## amorphous Al77Ta12Ge8Sc3 oxide
an ML model of a learned potential results
mass density ρ$_m$: 3.88 g/cm³

## amorphous As58Al42 oxide
an ML model of a learned potential results
mass density ρ$_m$: 3.27 g/cm³

## amorphous Sb21Si13Se45S21
an ML model of a learned potential results
mass density ρ$_m$: 3.92 g/cm³

## amorphous Sb28As27Ga18Se27
an ML model of a learned potential results
mass density ρ$_m$: 5.27 g/cm³

## non-crystalline Ge$_{12}$As$_{11}$N$_{54}$Se$_{23}$
an ML model of a learned potential results
mass density ρ$_m$: 3.67 g/cm³

## non-crystalline Ge$_{33}$Si$_{16}$Sb$_{13}$Te$_{27}$S$_{11}$
an ML model of a learned potential results
mass density ρ$_m$: 4.60 g/cm³

## amorphous Si89Sr11 oxide
an ML model of a learned potential results
mass density ρ$_m$: 2.45 g/cm³

## non-crystalline Ge$_{16}$As$_{34}$Te$_{50}$
an ML model of a learned potential results
mass density ρ$_m$: 5.17 g/cm³

## non-crystalline Ga$_3$Ge$_{61}$Si$_{12}$Te$_{24}$
an ML model of a learned potential results
mass density ρ$_m$: 4.85 g/cm³

## non-crystalline 58SiO$_2$·23.5Ta$_2$O$_5$·13.6MgO·4.9TiO$_2$
an ML model of a learned potential results
mass density ρ$_m$: 4.32 g/cm³

## non-crystalline Si$_{0.35}$Ta$_{0.35}$La$_{0.3}$O$_{1.034}$N$_{0.661}$
an ML model of a learned potential results
mass density ρ$_m$: 6.04 g/cm³

## non-crystalline Si$_{0.73}$Al$_{0.19}$Y$_{0.08}$O$_{1.012}$N$_{0.569}$
an ML model of a learned potential results
mass density ρ$_m$: 2.91 g/cm³

## amorphous Ge56S5Se22Te17
an ML model of a learned potential results
mass density ρ$_m$: 4.84 g/cm³

## non-crystalline Si$_{11}$As$_{13}$Te$_{76}$
an ML model of a learned potential results
mass density ρ$_m$: 5.20 g/cm³

## amorphous Al20.6Si13.8La3.8O56.8N4.9
an ML model of a learned potential results
mass density ρ$_m$: 3.14 g/cm³

## amorphous Si74Al13Sc9Ti4 oxide
an ML model of a learned potential results
mass density ρ$_m$: 2.33 g/cm³

## non-crystalline 64.5SiO$_2$·22.4Y$_2$O$_3$·9.2Sc$_2$O$_3$·3.9TiO$_2$
an ML model of a learned potential results
mass density ρ$_m$: 3.55 g/cm³

## non-crystalline Ge$_{24}$Sb$_7$Te$_{69}$
an ML model of a learned potential results
mass density ρ$_m$: 5.49 g/cm³

## non-crystalline 50.8MgO·40.6SiO$_2$·7.1SrO·1.5Al$_2$O$_3$
an ML model of a learned potential results
mass density ρ$_m$: 2.87 g/cm³

## non-crystalline Si$_{14}$As$_{22}$Te$_{13}$Se$_{51}$
an ML model of a learned potential results
mass density ρ$_m$: 3.95 g/cm³

## non-crystalline Ge$_{36}$Si$_{14}$Se$_{35}$S$_{15}$
an ML model of a learned potential results
mass density ρ$_m$: 3.77 g/cm³

## non-crystalline Al$_{0.56}$Si$_{0.44}$O$_{0.989}$N$_{0.487}$
an ML model of a learned potential results
mass density ρ$_m$: 2.82 g/cm³

## non-crystalline Ge$_{12}$Sb$_{21}$S$_{67}$
an ML model of a learned potential results
mass density ρ$_m$: 3.29 g/cm³

## amorphous As22S78
an ML model of a learned potential results
mass density ρ$_m$: 2.50 g/cm³